{"compound": "GdB₆/GaN(0001)", "method": "ML-DFT-r2SCAN", "energy per unit interface area [J/m^2]": 1.44}
{"compound": "MoNi₄/InAlAs₂(001)", "method": "ML-DFT-r2SCAN", "energy per unit interface area [J/m^2]": 0.74}
{"compound": "CrSi/ZnSe(110)", "method": "ML-DFT-r2SCAN", "energy per unit interface area [J/m^2]": 1.90}
{"compound": "Cr₃Ga/α-Ga₂O₃(0001)", "method": "ML-DFT-r2SCAN", "energy per unit interface area [J/m^2]": 1.91}
{"compound": "Lu₅Si₃/F-terminated diamond(001)", "method": "ML-DFT-r2SCAN", "energy per unit interface area [J/m^2]": -2.67}
{"compound": "IrGa on GaP(001)", "method": "ML-DFT-r2SCAN", "energy per unit interface area [J/m^2]": 0.77}
{"compound": "Pd5B2 on InP(001)", "method": "ML-DFT-r2SCAN", "energy per unit interface area [J/m^2]": 0.43}
{"compound": "RhPb2 on Ge(111)", "method": "ML-DFT-r2SCAN", "energy per unit interface area [J/m^2]": 0.33}
{"compound": "ScIr/AlGaN₂(0001)", "method": "ML-DFT-r2SCAN", "energy per unit interface area [J/m^2]": 1.21}
{"compound": "AuCu/InGaAs₂(110)", "method": "ML-DFT-r2SCAN", "energy per unit interface area [J/m^2]": 0.67}
{"compound": "TiC/AlGaAs₂(001)", "method": "ML-DFT-r2SCAN", "energy per unit interface area [J/m^2]": 0.78}
{"compound": "VGe₂/GaAs(110)", "method": "ML-DFT-r2SCAN", "energy per unit interface area [J/m^2]": 1.09}
{"compound": "MoIr3 on GaAs(110)", "method": "ML-DFT-r2SCAN", "energy per unit interface area [J/m^2]": 1.31}
{"compound": "VIr₃/InGaAs₂(001)", "method": "ML-DFT-r2SCAN", "energy per unit interface area [J/m^2]": 1.26}
{"compound": "RhSi/AlGaN₂(0001̄)", "method": "ML-DFT-r2SCAN", "energy per unit interface area [J/m^2]": 1.68}
{"compound": "Co₂Si/ZnO(101̄0)", "method": "ML-DFT-r2SCAN", "energy per unit interface area [J/m^2]": 1.74}
{"compound": "Sm/CdSe(0001)", "method": "ML-DFT-r2SCAN", "energy per unit interface area [J/m^2]": -3.04}
{"compound": "Sc3CoC4 on AlAs(110)", "method": "ML-DFT-r2SCAN", "energy per unit interface area [J/m^2]": 0.21}
{"compound": "VNi₃/InAs(001)", "method": "ML-DFT-r2SCAN", "energy per unit interface area [J/m^2]": 0.90}
{"compound": "NbAu2 on c-BN(001)", "method": "ML-DFT-r2SCAN", "energy per unit interface area [J/m^2]": 4.07}
{"compound": "Ca on ZnO(10-10)", "method": "ML-DFT-r2SCAN", "energy per unit interface area [J/m^2]": -6.28}
{"compound": "TaIr₃/SiGe(110)", "method": "ML-DFT-r2SCAN", "energy per unit interface area [J/m^2]": 0.58}
{"compound": "Y₅Ge₃/3C-SiC(001)", "method": "ML-DFT-r2SCAN", "energy per unit interface area [J/m^2]": 1.62}
{"compound": "Pt₃In/diamond(110)", "method": "ML-DFT-r2SCAN", "energy per unit interface area [J/m^2]": 4.38}